Machine-learning estimates, not calculations

Compound  Space group  System  Functional  Remark  Result
Cu2O  Pn-3m  In on Cu's site next to a vacancy of O  estimated HSE06  -  binding energy of the complex formed via In_Cu(+1) + v_O(0) → In_Cu–v_O(+1) 0.4 eV
hafnon (HfSiO4)  -  nearest-neighbour configuration of a single La atom replacing Hf and a single F interstitial  ML-HSE06  -  pair binding energy (La_Hf(-1) + F_i(-1) → La_Hf–F_i(-2)) 0.11 eV
β-Si3N4  -  substitutional Y on the Si sublattice next to a H interstitial  ML-estimated HSE06  -  binding energy (positive if they attract) (between neutral defects) 4.61 eV
Hf0.5Zr0.5O2 in hafnia's polar orthorhombic form, with Hf and Zr in alternate (001) planes  -  Sc_Hf substitutional defect as a nearest neighbour of the K_i defect  estimated HSE06  shallow levels aren't counted  transition level above valence band (0/-2) 5.49 eV